Estimates from a network trained on simulations for possibly hypothetical materials (not first-principles results).

| Crystal | Symmetry | Method | Remark | Result |
|---|---|---|---|---|
| Ag1 Ba1 Sc1 | P-6m2 | ML-r2SCAN meta-GGA | - | elastic anisotropy index Aᵁ 0.69 |
| ErGa3 on SiGe(110) | - | ML-r²SCAN with HSE06 band edges | this method failed a lab check; 4f levels left out | p-type Schottky barrier 0.37 eV |